Estimates from a network trained on simulations for real and hypothetical materials (not simulated directly):

Formula & Space group & Case & Functional & Remark & Result \\
\hline
CoBiAsS4 & Pnma & - & ML-r2SCAN & - & hole effective mass 1.73 m₀ \\
amorphous SiO2/HfO2 with an oxide layer of 50% In and 50% Sc & - & - & ML-r2SCAN & a learned potential made the glass; this method failed a lab check; the HfO2 is largely crystalline & threshold voltage shift -0.121 V \\
Sr8PtGe2 & C2/m & - & ML-r2SCAN & - & unscreened plasma frequency 1.51 eV \\
GeSeS & I212121 & (101) face & ML-r2SCAN & - & ionisation energy 5.96 eV \\